Estimates for ideal, clean interfaces

tetragonal YSi<sub>2</sub> (001) grown on hexagonal WC (11-20); ML-r2SCAN+rVV10; work of separation per unit area 3.71 J m⁻²
cubic InSb (111)A grown on orthorhombic InS (010); ML-r2SCAN+rVV10; work of separation per unit area 1 J m⁻²